ML estimates for real and hypothetical materials

crystal, symmetry, case, theory, depth ΔE of the deepest defect level from the closer of Ec and Ev [eV]
Hf2(CN2)N2, "P-3m1, No. 164", antisite C on the N sublattice (C_N), "ML-r²SCAN, against HSE06's band edges", 1.18
N6S5 (pentasulfur hexanitride), "C2/c, No. 15", interstitial In (In_i), "ML-r²SCAN+rVV10, against HSE06's band edges", 1.38
In3AlO6, "R-3, No. 148", interstitial Cl (Cl_i), "ML-r²SCAN, against HSE06's band edges", 1.36
Pb4Zr3TiO12, I4mm, N on O's site, "ML-r²SCAN, against HSE06's band edges", 1.00
CaGa2O4, P21/c, interstitial H, "ML-r²SCAN, against HSE06's band edges", 0.78
CdSiN2, "Pna2_1, No. 33", Al at the Si position (Al_Si), "ML-r²SCAN, against HSE06's band edges", 0.65
NbSe2Br2, P-1, interstitial Zn, "ML-r²SCAN+rVV10, against HSE06's band edges", 0.79
LiCu2NbS4, "P3_1, No. 144", Zr at the Nb position (Zr_Nb), "ML-r²SCAN, against HSE06's band edges", 0.491
HgCd7S8, "Pm, No. 6", interstitial Ag (Ag_i), "ML-r²SCAN+rVV10, against HSE06's band edges", 0.220
Zn3BeO4, "I-42m, No. 121", Cu at the Zn position (Cu_Zn), "ML-r²SCAN, against HSE06's band edges", 1.17
CdBe4Te5, "I-4m2, No. 119", Li at the Cd position (Li_Cd), "ML-r²SCAN+rVV10, against HSE06's band edges", 0.222
NaYS2O8, "C2/c, No. 15", P at the O position (P_O), "ML-r²SCAN, against HSE06's band edges", 3.36
LuTaO4, P2/c, Ba on Lu's site, "ML-r²SCAN, against HSE06's band edges", 1.04
Al2Ge2O7, "C2/c, No. 15", interstitial Au (Au_i), "ML-r²SCAN, against HSE06's band edges", 1.53
AgHg2BS4, "Pmn2_1, No. 31", H at the S position (H_S), "ML-r²SCAN, against HSE06's band edges", 0.317
Ca2RhNbO6, "P2_1/c, No. 14", Na at the Ca position (Na_Ca), "ML-r²SCAN, against HSE06's band edges", 0.415